According to ML-DD-RSH-CAM, chromium replacing cadmium (Cr$_{Cd}$) in NdCd$_{2}$TlSe$_{4}$ [#121] (remark: further charges may be stable; 4f levels left out) has an E(+1/0) - E$_{VBM}$ of 0.39 eV.
At the ML-r2SCAN with HSE06 band edges level, a missing germanium atom (v$_{Ge}$) in Cd$_{2}$GeSiN$_{4}$ [#82] (remark: further charges may be stable) shows an E(+1/0) - E$_{VBM}$ of 2.01 eV.
According to ML-HSE06, tellurium replacing bismuth (Te$_{Bi}$) in BiI$_{3}$ (bismuth triiodide) [#148] (remark: further charges may be stable) has an E(+1/0) - E$_{VBM}$ of 1.51 eV.
According to ML-HSE06, lanthanum replacing calcium (La$_{Ca}$) in Zn$_{3}$CaO$_{4}$ [#8] (remark: further charges may be stable) has an E(+1/0) - E$_{VBM}$ of 3.03 eV.